Formula  Space group  Functional  Electronic dielectric constant
CsBa2Br5  I4/mcm  ML-r²SCAN and r²SCAN+rVV10  3.20
CAs2O5  P1, #1  ML-HSE06  3.11